Surrogate-model predictions

At the ML-estimated r2SCAN+rVV10 level, the MnPd(001)/HfSiO4(101) interface (remark: this method failed a lab check: work of separation) shows a work of separation W_sep of 1.5 J m-2.
At the ML-estimated r2SCAN+rVV10 level, the rhombohedral GeTe(11-20)/BaNb2O6(010) interface shows a work of separation W_sep of 0.56 J m-2.
According to ML-estimated r2SCAN+rVV10, Pt(001) deposited on ZrSiO4(101) (remark: this method failed a lab check: a work of adhesion's change between two substrates) has a work of separation W_sep of 1.51 J m-2.
According to ML-estimated r2SCAN+rVV10, I4/m Ti4O5(101) on Cmcm Ta3N5(001) (remark: this method failed a lab check: work of separation) has a work of separation W_sep of 3.19 J m-2.
According to ML-estimated r2SCAN+rVV10, Pmmn TaNi3(010) on P6/mmm TaB2(10-12) has a work of separation W_sep of 5.19 J m-2.
According to ML-estimated r2SCAN+rVV10, R-3c InF3(0001) on R-3 MgPdF6(0001) has a work of separation W_sep of 0.77 J m-2.
According to ML-estimated r2SCAN+rVV10, the AuSn(10-10)/Ga(100) interface has a work of separation W_sep of 1.13 J m-2.
According to ML-estimated r2SCAN+rVV10, the Ti3AlN(110)/Zr5Te6(10-11) interface has a work of separation W_sep of 2.31 J m-2.
According to ML-estimated r2SCAN+rVV10, the fcc Co(110)/K(111) interface has a work of separation W_sep of 1.09 J m-2.
At the ML-estimated r2SCAN+rVV10 level, the CoGa(110)/Sn(100) interface shows a work of separation W_sep of 1.8 J m-2.
At the ML-estimated r2SCAN+rVV10 level, the SrZn2P2(10-11)/Ca2SiO4(100) interface shows a work of separation W_sep of 0.82 J m-2.
According to ML-estimated r2SCAN+rVV10, the Cu2SnTe3(010)/AlB2(10-12) interface has a work of separation W_sep of 1.19 J m-2.
At the ML-estimated r2SCAN+rVV10 level, the Nb3S4(10-10)/HfSiS(001) interface shows a work of separation W_sep of 1.06 J m-2.
According to ML-estimated r2SCAN+rVV10, Zr(0001) deposited on WSi2(110) (remark: this method has passed no lab check, and failed one on pairs that react) has a work of separation W_sep of 4.17 J m-2.
According to ML-estimated r2SCAN+rVV10, the TiH2(101)/IrSi(011) interface has a work of separation W_sep of 2.34 J m-2.
At the ML-estimated r2SCAN+rVV10 level, the Pd3Te2(021)/Li2S(111) interface (remark: this method failed a lab check: work of separation) shows a work of separation W_sep of 0.65 J m-2.